Note: every value here is a machine-learned estimate of the named method's result; none was calculated or measured. Some random noise has been added.

The ML-estimated HSE06 number for the interstitial detachment energy (cost of moving the added interstitial far from the cluster, all species neutral) of interstitial Cr trapped by the dopant-decorated vacancy TeV in silicon is 2.6 eV.
According to ML-estimated HSE06, the interstitial trapping energy (energy before capture minus energy after, neutral charge states throughout) for an interstitial Na atom trapped by a dopant-vacancy complex of composition SeV in Ge (Fd-3m) equals about 1.7 eV.
Here the interstitial trapping energy for an extra Cu atom between lattice sites added to a vacancy with two Mg on neighbouring lattice sites in Si (remark: all defects neutral) is given by ML-estimated HSE06 as 1.71 eV.
Checked the ML-estimated HSE06 trapping energy (energy released when the neutral cluster binds one more neutral interstitial) for the Ag interstitial added to a vacancy with two Be on neighbouring lattice sites in germanium and got about 3.6 eV.
Note that the ML-estimated HSE06 capture energy (drop in energy on adding one neutral interstitial to the neutral cluster) for one W atom in an interstitial position added to a single InV defect in silicon is 2.3 eV.
At the ML-estimated HSE06 level, the neutral-state binding energy for an extra W atom between lattice sites next to As on the Si sublattice in Si (Fd-3m) is about 0.22 eV.
The entry for an interstitial Nb atom added to the Ga2V complex in Ge (Fd-3m) records the ML-estimated HSE06 capture energy (drop in energy on adding one neutral interstitial to the neutral cluster) as 2.61 eV.
With the ML-estimated HSE06 functional, the pair binding energy (energy of the isolated neutral defects minus that of the neutral pair) for the 1NN complex of the Al_i defect with O on the Ge sublattice in SiGe, ordered as zinc blende (the real alloy is random) works out to 3.9 eV.
Applied to the dopant-decorated vacancy Ga3V in Ge with the Cl interstitial attached (remark: all defects neutral), ML-estimated HSE06 gives the interstitial-to-cluster binding energy as 4.22 eV.
Q: What is the ML-estimated HSE06 stepwise interstitial binding energy for the defect in silicon made by adding the W interstitial to a single SV defect (remark: all defects neutral)? A: 2.6 eV.
For the binding energy (energy released when two neutral defects form a neutral pair) of a complex of substitutional Zn and the Al interstitial at nearest-neighbour separation in germanium, ML-estimated HSE06 yields 1.8 eV.
Based on ML-estimated HSE06, the pair binding energy (energy of the isolated neutral defects minus that of the neutral pair) for the 1NN complex of the Se-on-Ge substitution with substitutional Cd on the Ge site in SiGe (F-43m) is estimated at 1.5 eV.
